Predictions of a model fitted to DFT for known or invented materials (not simulated directly):

[an ML model of a dielectric-dependent hybrid+SOC] Sr0.5Ca0.5Zr0.75Sn0.25O3/Ba0.5Sr0.5Zr0.75Sn0.25O3 heterojunction on a (001) SrZrO3 substrate (remark: this method failed a lab check): hole barrier from the first layer into the second = -0.03 eV
[an ML model of a dielectric-dependent hybrid+SOC] LaAlxIn1−xO3 (x = 0.25)/LaScO3 heterojunction on a (001) SrTiO3 substrate (remark: this method failed a lab check): hole barrier from the first layer into the second = 0.22 eV
[an ML model of a dielectric-dependent hybrid+SOC] KxAg1−xTaO3 (x = 0.5)/BaSnO3 heterojunction on a (001) SrTiO3 substrate (remark: this method failed a lab check): hole barrier from the first layer into the second = 0.77 eV
[an ML model of a dielectric-dependent hybrid+SOC] BaHfxTi1−xO3 (x = 0.75)/YxBi1−xScO3 (x = 0.5) heterojunction on a (001) PbZrO3 substrate (remark: this method failed a lab check): hole barrier from the first layer into the second = -0.83 eV
[an ML model of a dielectric-dependent hybrid+SOC] PbZr0.25Ti0.75O3/PbZrO3 on KTaO3(001) (remark: this method failed a lab check): hole barrier from the first layer into the second = 0.13 eV
[an ML model of a dielectric-dependent hybrid+SOC] Ca0.5Pb0.5Zr0.5Ge0.5O3/NaSbO3 heterojunction on a (001) LaScO3 substrate (remark: this method failed a lab check): hole barrier from the first layer into the second = 1.42 eV
[an ML model of a dielectric-dependent hybrid+SOC] β-AlInxGa1−xO3 (x = 0.25)/β-(AlxGa1−x)2O3 (x = 0.75) heterojunction on a (001) β-Ga2O3 substrate (remark: this method failed a lab check): hole barrier from the first layer into the second = 0.15 eV
[an ML model of a dielectric-dependent hybrid+SOC] YxBi1−xScO3 (x = 0.5)/Ba0.5Pb0.5Zr0.75Ti0.25O3 heterojunction on a (001) CaTiO3 substrate (remark: this method failed a lab check): hole barrier from the first layer into the second = 0.36 eV
[an ML model of a dielectric-dependent hybrid+SOC] KTaO3/SrGeO3 heterojunction on a (001) Ba0.5Pb0.5GeO3 substrate (remark: this method failed a lab check): hole barrier from the first layer into the second = -0.41 eV
[an ML model of a dielectric-dependent hybrid+SOC] β-Al0.75Ga1.25O3/β-Al0.75In0.25GaO3 on β-In0.25Ga1.75O3(−201) (remark: this method failed a lab check): hole barrier from the first layer into the second = -0.09 eV
[an ML model of a dielectric-dependent hybrid+SOC] KNbxSb1−xO3 (x = 0.75)/BaxPb1−xSnO3 (x = 0.5) heterojunction on a (001) KNbO3 substrate (remark: this method failed a lab check): hole barrier from the first layer into the second = -0.34 eV
[an ML model of a dielectric-dependent hybrid+SOC] SrxCa1−xZrO3 (x = 0.5)/PbTiO3 heterojunction on a (001) GdScO3 substrate (remark: this method failed a lab check): hole barrier from the first layer into the second = -1.59 eV
[an ML model of a dielectric-dependent hybrid+SOC] β-(AlxGa1−x)2O3 (x = 0.375)/β-(AlxGa1−x)2O3 (x = 0.75) heterojunction on a (010) β-Al0.25Ga1.75O3 substrate (remark: this method failed a lab check): hole barrier from the first layer into the second = 0.15 eV
[an ML model of a dielectric-dependent hybrid+SOC] β-(AlxGa1−x)2O3 (x = 0.75)/β-(AlxGa1−x)2O3 (x = 0.625) heterojunction on a (−201) β-Al0.25Ga1.75O3 substrate (remark: this method failed a lab check): hole barrier from the first layer into the second = -0.08 eV
[an ML model of a dielectric-dependent hybrid+SOC] BaSnO3/LaYO3 heterojunction on a (001) BaSn0.5Ti0.5O3 substrate (remark: this method failed a lab check): hole barrier from the first layer into the second = -0.60 eV
[an ML model of a dielectric-dependent hybrid+SOC] AgSbO3/PbTixGe1−xO3 (x = 0.25) heterojunction on a (001) BiAl0.75Sc0.25O3 substrate (remark: this method failed a lab check): hole barrier from the first layer into the second = -0.36 eV
[an ML model of a dielectric-dependent hybrid+SOC] PbHf0.25Ti0.75O3/AgSbO3 on KTaO3(001) (remark: this method failed a lab check): hole barrier from the first layer into the second = 0.35 eV
[an ML model of a dielectric-dependent hybrid+SOC] β-In0.5Ga1.5O3/β-Al0.25Ga1.75O3 on β-Ga2O3(001) (remark: this method failed a lab check): hole barrier from the first layer into the second = 0.11 eV
[an ML model of a dielectric-dependent hybrid+SOC] β-(InxGa1−x)2O3 (x = 0.125)/β-AlGaO3 heterojunction on a (001) β-Ga2O3 substrate (remark: this method failed a lab check): hole barrier from the first layer into the second = 0.10 eV
[an ML model of a dielectric-dependent hybrid+SOC] La0.5Y0.5Al0.5In0.5O3/BiGa0.25Sc0.75O3 on La0.5Bi0.5AlO3(001) (remark: this method failed a lab check): hole barrier from the first layer into the second = -1.32 eV
[an ML model of a dielectric-dependent hybrid+SOC] SrHfxTi1−xO3 (x = 0.5)/SrxPb1−xZrO3 (x = 0.5) heterojunction on a (001) BiLuO3 substrate (remark: this method failed a lab check): hole barrier from the first layer into the second = -0.84 eV
[an ML model of a dielectric-dependent hybrid+SOC] CaZrO3/NaSbO3 heterojunction on a (001) NaNbO3 substrate (remark: this method failed a lab check): hole barrier from the first layer into the second = 0.58 eV
[an ML model of a dielectric-dependent hybrid+SOC] CaSnO3/PbZrO3 heterojunction on a (001) Sr0.5Pb0.5ZrO3 substrate (remark: this method failed a lab check): hole barrier from the first layer into the second = -1.41 eV
[an ML model of a dielectric-dependent hybrid+SOC] Sr0.5Ca0.5SnO3/PbTiO3 on K0.5Ag0.5Ta0.75Sb0.25O3(001) (remark: this method failed a lab check): hole barrier from the first layer into the second = -1.87 eV